Machine-learning estimates, not calculations

Calculations on an extra N atom between lattice sites with Ge on the C sublattice as its nearest neighbour in C in Fd-3m with estimated HSE06 yield a reaction energy gain for Ge_C(0) + N_i(+1) → Ge_C–N_i(+1) of 0.53 eV.